A fitted model's guesses for materials that may not exist

Calculations on Se-site N in Ag₂AsSe₄Y [P2/m] with ML-DD-RSH-CAM (remark: further charges may be stable) yield an acceptor ionization energy (0/-) of 0.00 eV.

With ML-r²SCAN+rVV10 with HSE06 band edges, we obtain for a Hg monovacancy in ordered Mg₀.₇₅Hg₀.₂₅Se [P-43m] (remark: further charges may be stable) an acceptor ionization energy (0/-) of 1.07 eV.

Calculations on S-site Ir in CdS₂ (cadmium sulfide) [Pa-3] with ML-HSE06 (remark: further charges may be stable) yield an acceptor ionization energy (0/-) of 0.94 eV.

With ML-HSE06, we obtain for a N monovacancy in N₈P₇Y [Cm] (remark: further charges may be stable) an acceptor ionization energy (0/-) of 2.04 eV.

With ML-r²SCAN+rVV10 with HSE06 band edges, we obtain for Bi-site Cr in BiClO [P4/nmm] (remark: further charges may be stable) an acceptor ionization energy (0/-) of 2.84 eV.

Calculations on S-site C in SrS (strontium sulfide) [Fm-3m] with ML-r²SCAN+rVV10 with HSE06 band edges (remark: further charges may be stable) yield an acceptor ionization energy (0/-) of 2.42 eV.

Calculations on O-site N in Sr₄Nb₂O₉ (strontium niobium oxide) [P6₃/m] with ML-HSE06 (remark: further charges may be stable) yield an acceptor ionization energy (0/-) of 2.07 eV.

With ML-r²SCAN with HSE06 band edges, we obtain for Sr on O's site in Sr3Zr2O7 [I4/mmm] (remark: further charges may be stable) an acceptor ionization energy (0/-) of 4.41 eV.

With ML-HSE06, we obtain for O-site N in CsO₁₂Se₂Ta₃ [P-3m1] (remark: further charges may be stable) an acceptor ionization energy (0/-) of 1.71 eV.

With ML-r²SCAN+rVV10 with HSE06 band edges, we obtain for Se-site N in AgBi₂ClSe₃ [P2₁/m] (remark: further charges may be stable) an acceptor ionization energy (0/-) of 0.00 eV.

Calculations on S-site F in AsBaS₂ [P2₁/c] with ML-r²SCAN+rVV10 with HSE06 band edges (remark: further charges may be stable) yield an acceptor ionization energy (0/-) of 1.16 eV.

With ML-HSE06, we obtain for a Pt-on-Nb antisite defect in PtNb₂O₆ (platinum niobium oxide) [C2/c] (remark: further charges may be stable) an acceptor ionization energy (0/-) of 0.58 eV.

With ML-HSE06, we obtain for Se-site As in ordered ZnTe₀.₇₅Se₀.₂₅ [P-43m] (remark: further charges may be stable) an acceptor ionization energy (0/-) of 0.18 eV.

Calculations on interstitial H in CaIF [P4/nmm] with ML-r²SCAN with HSE06 band edges (remark: further charges may be stable) yield an acceptor ionization energy (0/-) of 2.51 eV.

Calculations on Te-site N in SrTe (strontium telluride) [P6₃mc] with ML-HSE06 (remark: further charges may be stable) yield an acceptor ionization energy (0/-) of 1.10 eV.

Calculations on Mg on Ga's site in GaAlF6 [R-3] with ML-r²SCAN with HSE06 band edges (remark: further charges may be stable) yield an acceptor ionization energy (0/-) of 3.06 eV.